Rb$_2$Na$_2$CoPtC$_8$N$_8$ [P$\bar{1}$] by ML-r2SCAN+rVV10 → bulk modulus 23.0 GPa
MgAlZn$_3$Pd [P$\bar{3}$m1] by ML-r2SCAN → bulk modulus 96 GPa
VCrSnC [P-3m1] by ML-r2SCAN → bulk modulus 135 GPa
Yb4As2O [I4/mmm] by ML-r2SCAN → bulk modulus 69 GPa